Y2CBrF [P3m1, No. 156] / ML-r2SCAN+rVV10 shifted to the HSE06 gap / refractive index at 589 nm (E ⊥ c): 2.99
Y8CTe4S3 [R-3m, No. 166] / ML-r2SCAN / average sound velocity: 3.32 km/s
Ca8In3CuNiAg3 [Pbam, No. 55] / ML-r2SCAN / rms electron group velocity at E_F: 4.22 ×10⁵ m/s
Y3Sc3Ge5Pd5 [Ibam, No. 72] / ML-r2SCAN / mean interband ε″ (800–2500 nm): 25.4
Zr5Ga2O2N [R-3m, No. 166] / ML-r2SCAN / imaginary part of the dielectric function at 633 nm: 24.9
Mn6Ga5Al [Cmmm, No. 65] / ML-r2SCAN / Poisson's ratio (μ): 0.213
hexagonal ZnS(0001)A [4H polytype] covered by CaF2(111), lattice match 2 / ML-r2SCAN+rVV10 with HSE06 band edges / conduction band offset E_c(film) − E_c(substrate): 2.47 eV
NaLiBeF4 [Cmcm, No. 63] / ML-r2SCAN + spin-orbit coupling / spin splitting of the conduction band: 0.0 meV
Cu3MoO6 [C2/c] / ML-r2SCAN / crystallographic density D_x: 5.44 g cm⁻³
Y7CdGa16 [Amm2] / ML-r2SCAN / interband ε_2 at 2 eV: 28.1
Sc20Ga3Sb [R3m, No. 160] / ML-r2SCAN / interband ε_2 at 0.5 eV: 64
Al2CS [P-4m2, No. 115], Nb replacing Al, under the most favorable growth conditions for the defect / ML-r2SCAN with HSE06 band edges (remark: further charges may be stable) / E_form at the VBM (q = +2): 1.39 eV